Estimated by a model fitted to DFT

According to ML-estimated DFT-HSE06, a substitutional In impurity at the Al site neighboring a substitutional Ti impurity at the Al site (In_{Al}–Ti_{Al}) in B3 aluminum arsenide has a pair binding energy (Fermi energy at the conduction band edge, > 0 is attractive) of 0.02 eV. At the surrogate DFT-HSE06 level, a substitutional P impurity at the O site neighboring a substitutional Sc impurity at the Si site (P_{O}–Sc_{Si}) in zirconium silicate (No. 141) (remark: shallow levels aren't counted) shows a transition level (4+/2+) below Ec of 4.24 eV. According to ML-estimated DFT-HSE06, a substitutional Se impurity at the O site neighboring a substitutional Sr impurity at the Hf site (Se_{O}–Sr_{Hf}) in ferroelectric orthorhombic hafnium oxide has a pair binding energy (Se_{O}× + Sr_{Hf}′′ → (Se_{O}–Sr_{Hf})′′, > 0 is attractive) of 0.33 eV. According to ML-DFT-HSE06, diffusion of Si-site Nb via Si vacancies in silicon carbide (No. 216) (3C, +1 charge state) has a migration barrier of 6.37 eV. According to estimated DFT-HSE06, a substitutional Na impurity at the Ca site neighboring a substitutional Se impurity at the F site (Na_{Ca}–Se_{F}) in α-calcium fluoride has a pair binding energy (neutral defects, > 0 is attractive) of 3.36 eV. At the ML-DFT-HSE06 level, a pair made of Li at an interstitial site and Cu incorporated on the B sublattice in hexagonal BN (remark: shallow levels aren't counted) shows a donor level (+/0) above Ev of 0.43 eV. According to ML-estimated DFT-HSE06, a substitutional W impurity at the B site neighboring interstitial Li (W_{B}–Li_{i}) in zinc-blende boron arsenide has a pair binding energy (W_{B}× + Li_{i}• + e⁻ → (W_{B}–Li_{i})×, > 0 is attractive) of 0.75 eV. At the ML-predicted DFT-r2SCAN level, diffusion of Se-site P via Se vacancies in zinc selenide (No. 216) (zinc-blende, -1 charge state) shows a migration barrier of 2.36 eV. According to ML-predicted DFT-HSE06, a substitutional Ta impurity at the Zn site neighboring interstitial vanadium in B4 zinc oxide (remark: shallow levels aren't counted) has a transition level (4+/3+) above Ev of 1.34 eV. At the estimated DFT-HSE06 level, a substitutional Te impurity at the O site neighboring Zr on the Hf site (Te_{O}–Zr_{Hf}) in ordered Hf0.5Zr0.5O2 (No. 7) (long-range-ordered alloy) (remark: shallow levels aren't counted) shows a transition level (6+/4+) above Ev of 0.89 eV. At the ML-predicted DFT-HSE06 level, Ag on Sn's site next to Zn on Sn's site in alpha-SnO (P4/nmm) (remark: shallow levels aren't counted) shows an acceptor level (0/-) below Ec of 0.37 eV. At the ML-estimated DFT-HSE06 level, a substitutional Ba impurity at the Zr site neighboring a substitutional Ga impurity at the Zr site (Ba_{Zr}–Ga_{Zr}) in monoclinic zirconia shows a pair binding energy (neutral defects, > 0 is attractive) of 1.72 eV. At the surrogate DFT-HSE06 level, a substitutional Si impurity at the Ga site neighboring interstitial Cr (Si_{Ga}–Cr_{i}) in monoclinic gallium oxide shows a pair binding energy (Si_{Ga}• + Cr_{i}••• → (Si_{Ga}–Cr_{i})••••, > 0 is attractive) of -1.03 eV. According to surrogate DFT-HSE06, a substitutional Y impurity at the Ti site neighboring interstitial Cu (Y_{Ti}–Cu_{i}) in tetragonal strontium titanate (No. 140) (remark: shallow levels aren't counted) has a double donor level (2+/+) below Ec of 2.91 eV. According to ML-DFT-HSE06, Fe migration by the interstitial mechanism in GaAs (F-43m) (zinc-blende, charge +2) has a migration barrier of 0.63 eV. According to estimated DFT-HSE06, a substitutional Mg impurity at the Al site neighboring a substitutional Na impurity at the Al site (Mg_{Al}–Na_{Al}) in alpha-alumina (remark: shallow levels aren't counted) has a double donor level (2+/+) above Ev of 0.24 eV. At the ML-estimated DFT-HSE06 level, a substitutional In impurity at the Zn site neighboring interstitial H (In_{Zn}–H_{i}) in sphalerite (zinc sulfide) (remark: shallow levels aren't counted) shows a transition level (2+/0) below Ec of 1.82 eV. At the ML-estimated DFT-HSE06 level, Na on Si's site next to S on O's site in α-quartz SiO2 (P3221) shows a pair binding energy (Na_{Si}′′′ + S_{O}× → (Na_{Si}–S_{O})′′′, > 0 is attractive) of 0.96 eV. At the estimated DFT-HSE06 level, Sb_{i} diffusion in lithium tantalate (No. 161) (rhombohedral, +5 charge state) shows a migration barrier of 3.49 eV. At the surrogate DFT-HSE06 level, I_{i} diffusion in ordered In0.5Ga0.5As (No. 115) (ordered zinc-blende, -1 charge state) shows a migration barrier of 0.79 eV. According to ML-predicted DFT-HSE06, Co_{i} diffusion in cuprous oxide (No. 224) (cuprite, +3 charge state) has a migration barrier of 0.87 eV. At the ML-DFT-r2SCAN level, Ar_{i} diffusion in IGZO (No. 10) (ordered crystalline, neutral) shows a migration barrier of 0.99 eV. At the estimated DFT-HSE06 level, a substitutional Ca impurity at the Ga site neighboring a substitutional O impurity at the P site (Ca_{Ga}–O_{P}) in zinc-blende gallium phosphide shows a pair binding energy (Fermi energy at the conduction band edge, > 0 is attractive) of 0.8 eV. At the estimated DFT-HSE06 level, a substitutional Ga atom neighboring a substitutional P atom (Ga_{Si}–P_{Si}) in diamond cubic silicon (No. 227) shows a pair binding energy (neutral defects, > 0 is attractive) of 1.93 eV. At the ML-estimated DFT-HSE06 level, a substitutional I impurity at the N site neighboring a substitutional Na impurity at the Si site (I_{N}–Na_{Si}) in disilicon dinitride oxide (No. 36) shows a pair binding energy (neutral defects, > 0 is attractive) of 7.27 eV. According to estimated DFT-HSE06, a substitutional Pd impurity at the Ge site neighboring a substitutional Zn impurity at the Ge site (Pd_{Ge}–Zn_{Ge}) in zinc-blende Si0.5Ge0.5 (No. 216) (long-range-ordered alloy) (remark: shallow levels aren't counted) has an acceptor level (0/-) below Ec of 0.99 eV. According to ML-estimated DFT-r2SCAN, Mg_{i} diffusion in aluminum nitride (No. 186) (wurtzite, neutral) has a migration barrier of 1.3 eV. At the ML-estimated DFT-HSE06 level, a substitutional Sc impurity at the Ga site neighboring a substitutional Sr impurity at the Ga site (Sc_{Ga}–Sr_{Ga}) in wurtzite gallium nitride (remark: shallow levels aren't counted) shows a donor level (+/0) above Ev of 0.29 eV. According to ML-estimated DFT-HSE06, a substitutional As impurity at the In site neighboring a substitutional Zn impurity at the In site (As_{In}–Zn_{In}) in zinc-blende indium phosphide (remark: shallow levels aren't counted) has an acceptor level (0/-) above Ev of 1.18 eV. According to ML-predicted DFT-HSE06, a substitutional Ga impurity at the Mo site neighboring a substitutional Ta impurity at the Mo site (Ga_{Mo}–Ta_{Mo}) in 2H-molybdenum disulfide has a pair binding energy (Fermi energy at mid-gap, > 0 is attractive) of -0.59 eV. At the surrogate DFT-HSE06 level, S on C's site next to interstitial Li in C (Fd-3m) shows a pair binding energy (S_{C}× + Li_{i}• → (S_{C}–Li_{i})•, > 0 is attractive) of 1.78 eV. According to estimated DFT-HSE06, As on Ge's site next to interstitial Na in diamond-cubic Ge (Fd-3m) has a pair binding energy (As_{Ge}• + Na_{i}• → (As_{Ge}–Na_{i})••, > 0 is attractive) of -0.32 eV.